Importantly, the ML-estimated longitudinal sound velocity of F-43m InSbPt is 3.95 km/s.